| Crystal | Space group | System | Functional | Remark | Formation energy with Fermi level in mid gap [eV] |
|---|---|---|---|---|---|
| BaO11Ti5 | P21/c | point defect Cl(O), in the growth that favours it most | ML-r²SCAN with HSE06 band edges | further charges may be stable | 0.5 |